Estimates, from a fitted model

Key facts about EuVSe4Tl
• ML-estimated Debye temperature: 157 K
Summary
Sc0.75Y0.25O0.7H1.6
ML-estimated Debye temperature: 720 K
The standard ML-estimated Debye temperature θ_D of B2PAs is 766 K.
In the case of As2Ir2La, the room-temperature ML-estimated Debye characteristic temperature is 360 K.